Estimates, from a fitted model

# ML-estimated lattice constant a [Å]; ML-estimated thermal conductivity κ [W/(m K)]
ZrSnRu (F-43m): 6.89 10
titanium niobium zirconium nitride (TiNbZrN3) (Fm-3m): 3.815 28
Eu(SH)3 (P63/m): 8.36 2.1
Zr-Ta-Ni-Sn compound Zr0.84Ta0.16Ni2Sn (Fm-3m): 6.65 7.8
Ir3Si4Zr (P63/m): 7.45 7.6
cerium gold oxide (CeAu2O2) (I4/mmm): 4.109 1.8
calcium sulfide (CaS2) (I4/mmm): 5.511 3.5
praseodymium gadolinium zirconium oxide (Pr1.39Gd0.61Zr2O7) (Fd-3m): 10.80 1.5